Machine-learning estimates for known or invented materials (not calculations)

YAlSb2Mo2O13 (C2/c, No. 15) / ML-r²SCAN+rVV10 / highest zone-centre LO frequency 929 1/cm